According to ML-HSE, sodium hexabromoplatinate(IV) (R-3) has a predicted band gap of 2.70 eV.
According to ML-GW (G0W0 from r2SCAN), B2PtSeS3O16 (P-1) has a predicted band gap of 5.14 eV.
According to ML-HSE, Ca3PI3 (P2_1) has a predicted band gap of 2.99 eV.
At the ML-HSE level, Bi2PdAuO6 (P21/c) shows a predicted band gap of 1.16 eV.